Machine-learning estimates, not calculations

compound	space group	case	theory	remark	result
monoclinic zirconium oxide	P2₁/c	iron-strontium pair (Fe(Zr)–Sr(Zr))	ML-estimated hybrid DFT (HSE06)	shallow levels aren't counted	transition level above valence band (-3/-4) 3.85 eV
4H-SiC	P63mc	S on C's site next to W on Si's site	ML-predicted hybrid DFT (HSE06)	shallow levels aren't counted	transition level above valence band (+4/+3) 0.04 eV
quartz (silicon dioxide)	P3₂21	lithium-tin pair (Li(Si)–Sn(Si))	ML-predicted hybrid DFT (HSE06)	shallow levels aren't counted	transition level above valence band (-1/-2) 4.17 eV
2H-tungsten diselenide	P6₃/mmc	tantalum-titanium pair (Ta(W)–Ti(W))	estimated hybrid DFT (HSE06)	shallow levels aren't counted	transition level above valence band (-1/-2) 0.65 eV
rhombohedral perovskite lanthanum aluminum oxide	-	indium-vacancy pair (In(Al)–v(La))	ML-predicted hybrid DFT (HSE06)	shallow levels aren't counted	transition level above valence band (-1/-3) 0.97 eV
tetragonal SrTiO3	I4/mcm	Ta on Sr's site next to a vacancy of Ti	estimated hybrid DFT (HSE06)	shallow levels aren't counted	transition level above valence band (-2/-3) 3.38 eV
HfO2	Pca21	interstitial N next to interstitial vanadium (V, which isn't a vacancy)	ML-estimated hybrid DFT (HSE06)	shallow levels aren't counted	transition level above valence band (+2/+1) 2.79 eV
β-Si3N4	P63/m	K on Si's site next to interstitial H	ML-estimated hybrid DFT (HSE06)	shallow levels aren't counted	transition level above valence band (0/-1) 1.72 eV
theta-Al2O3	C2/m	Na on Al's site next to Si on Al's site	ML-hybrid DFT (HSE06)	shallow levels aren't counted	transition level above valence band (+2/+1) 0.06 eV
anatase (titania)	-	carbon-fluorine pair (C(O)–F(O))	ML-estimated hybrid DFT (HSE06)	shallow levels aren't counted	transition level above valence band (+2/-1) 3.16 eV
h-BN	P63/mmc	Ag on B's site next to interstitial Cu	estimated hybrid DFT (HSE06)	shallow levels aren't counted	transition level above valence band (+1/0) 1.52 eV
c-indium sesquioxide	-	selenium-tin pair (Se(O)–Sn(In))	ML-hybrid DFT (HSE06)	shallow levels aren't counted	transition level above valence band (+7/+5) 0.29 eV
cubic calcium fluoride	-	carbon-nitrogen pair (C(Ca)–Nᵢ)	ML-estimated hybrid DFT (HSE06)	shallow levels aren't counted	transition level above valence band (+5/+4) 0.67 eV
gallium(III) arsenide (GaAs)	-	oxygen-manganese pair (O(As)–Mnᵢ)	ML-hybrid DFT (HSE06)	shallow levels aren't counted	transition level above valence band (+2/+1) 0.26 eV
bixbyite yttrium(III) oxide	-	vacancy-iron pair (v(O)–Feᵢ)	ML-estimated hybrid DFT (HSE06)	shallow levels aren't counted	transition level above valence band (-1/-2) 5.52 eV
beta-gallia	-	hafnium-manganese pair (Hf(Ga)–Mnᵢ)	surrogate hybrid DFT (HSE06)	shallow levels aren't counted	transition level above valence band (+3/+2) 2.2 eV
germanium (Ge)	-	boron-fluorine pair (B(Ge)–Fᵢ)	ML-hybrid DFT (HSE06)	shallow levels aren't counted	transition level above valence band (0/-2) 0.58 eV
aluminum nitride (AlN)	-	manganese-titanium pair (Mn(Al)–Ti(Al))	estimated hybrid DFT (HSE06)	shallow levels aren't counted	transition level above valence band (+1/0) 1.69 eV
α-quartz germanium oxide	-	cadmium-silicon pair (Cd(Ge)–Si(Ge))	ML-hybrid DFT (HSE06)	shallow levels aren't counted	transition level above valence band (-1/-2) 2.64 eV
rutile stannic oxide	P4₂/mnm	carbon-tantalum pair (C(O)–Ta(Sn))	ML-hybrid DFT (HSE06)	shallow levels aren't counted	transition level above valence band (+7/+5) 0.85 eV
HZO (HfZrO₄)	Pc	boron-scandium pair (B(Hf)–Sc(Hf)), an ordered alloy	ML-hybrid DFT (HSE06)	shallow levels aren't counted	transition level above valence band (-2/-3) 5.36 eV
CuAu-I ordered InGaAs₂	-	vacancy-potassium pair (v(In)–Kᵢ), an ordered alloy	surrogate hybrid DFT (HSE06)	shallow levels aren't counted	transition level above valence band (-1/-2) 0.6 eV
sinoite (disilicon dinitride oxide)	-	arsenic-iron pair (As(Si)–Feᵢ)	ML-estimated hybrid DFT (HSE06)	shallow levels aren't counted	transition level above valence band (-1/-2) 5.99 eV
cubic diamond (carbon)	-	tellurium-chromium pair (Te(C)–Crᵢ)	surrogate hybrid DFT (HSE06)	shallow levels aren't counted	transition level above valence band (+2/+1) 2.04 eV